# Surrogate-model predictions for materials that may not exist (not first-principles results)

| Crystal | Method | Remark | Work of separation [J/m²] |
|---|---|---|---|
| R-3 ZnPtF6(01-12) on R-3m KErS2(10-14) | ML-r2SCAN+rVV10 | this method failed a lab check | 0.62 |
| Pm-3m LaPd3(110) on P3121 GaAsO4(01-12) | ML-r2SCAN+rVV10 | this method failed a lab check | 1.99 |
| HoTl(110) on BaGeF6(11-20) | ML-r2SCAN+rVV10 | this method failed a lab check | 1.10 |
| PbO(100) on monoclinic Al2O3(100) | ML-r2SCAN+rVV10 | this method failed a lab check | 0.35 |
| GeS(100) on GaAsO4(01-12) | ML-r2SCAN+rVV10 | this method failed a lab check | 0.53 |
| NbAs(103) on Nb2O5(100) | ML-r2SCAN+rVV10 | this method failed a lab check | 0.74 |
| SnO2(101) on InP(110) | ML-r2SCAN+rVV10 | this method failed a lab check | 1.18 |
| PtCoO2(11-20) on ThO2(111) | ML-r2SCAN+rVV10 | this method failed a lab check | 1.54 |
| CuNbO3(021) on hexagonal MoS2(0001) | ML-r2SCAN+rVV10 | this method failed a lab check | 0.35 |
| LiOH(001) on Bi2OS2(001) | ML-r2SCAN+rVV10 | this method failed a lab check | 0.27 |
| Rh(100) on Bi2Te2S(0001) | ML-r2SCAN+rVV10 | this method failed a lab check | 2.12 |
| LiTl(111) on MoO3(100) | ML-r2SCAN+rVV10 | this method failed a lab check | 1.88 |
| Sn(110) on HgI2(001) | ML-r2SCAN+rVV10 | this method failed a lab check | 0.28 |
| CdF2(110) on Cu(110), coincidence cell 2 | ML-r2SCAN+rVV10 | this method failed a lab check | 1.40 |
| Sr4As2O(001) on TlCl(110), coincidence cell 3 | ML-r2SCAN+rVV10 | this method failed a lab check | 0.79 |
| SrTiO3(100) on ZrSi2(001) | ML-r2SCAN+rVV10 | this method failed a lab check | 1.54 |